Surrogate-model predictions

{"compound": "Fddd TiGe2(111) on Pbam PbZrO3(100)", "method": "ML-predicted r²SCAN+rVV10", "remark": "this method failed a lab check: work of separation", "work of separation (WoS) [J/m²]": 0.82}
{"compound": "platinum (110) [Fm-3m] with a silver subfluoride (10-10) [P-3m1] overlayer", "method": "ML-predicted r²SCAN+rVV10", "work of separation (WoS) [J/m²]": 2.09}
{"compound": "Pbcn FeAl3Si2(001) on P-3m1 Ag2F(01-11)", "method": "ML-predicted r²SCAN+rVV10", "work of separation (WoS) [J/m²]": 2.61}
{"compound": "K2Pt (111) [Fm-3m] with a PdCu3 (111) [Pm-3m] overlayer", "method": "ML-predicted r²SCAN+rVV10", "remark": "this method failed a lab check: work of separation", "work of separation (WoS) [J/m²]": 1.45}